Estimates, from a fitted model

For each compound: ML-estimated band gap [electron-volts]; ML-estimated dielectric constant; ML-estimated Debye temperature [kelvin]
K4CdIn2Cl12 is 4.4, 7.9, 185
CeRhO3 is 1.3, 18.4, 397
SrZr0.5Fe0.5O3 is 1.3, 31.3, 492
Rb3Sb2Se2I9Cl8 is 1.7, 9.5, 115
RbTmSe3O8 is 4.4, 10.7, 240
Cs2MnPr0.8Bi1.2S5 is 1.4, 20.4, 199
MoS1.09Se0.91 is 1.7, 13.1, 283
Zr0.93Mg0.07O2 is 5.4, 22.9, 573
K2Sr3C3Cl2O9 is 6.1, 8.0, 334
BaLi2GeSe3.97S0.03 is 2.5, 10.5, 223
orthorhombic CeHoS3 (Pnma) is 1.3, 20.0, 284
Ti3H1.96S0.04O7 is 3.3, 30.6, 552
Cd0.5Mg0.5GeAs2 is 1.1, 13.6, 272
Nd0.06Gd0.94B3O6 (C2/c) is 6.8, 8.7, 591
Ba2CoLi2(SeO)2 is 2.0, 13.6, 254
Li0.47Zn0.5Ge1.53Ga0.5N3 is 3.4, 9.8, 590
RbEuRuS4 is 0.75, 11.8, 204
BaAg2SnTe4 is 0.9, 14.8, 142
orthorhombic BaMgH4 (Cmc2_1) is 3.5, 10.6, 363
P3.92OsAs0.08 is 0.49, 18.8, 527
Li5AlS4 is 4.5, 8.3, 460
AgLaSe4Ti is 0.66, 28.2, 214
Cs2FeAgF6 is 3.0, 8.3, 234
K2Ga3AgSe6 is 1.9, 9.6, 190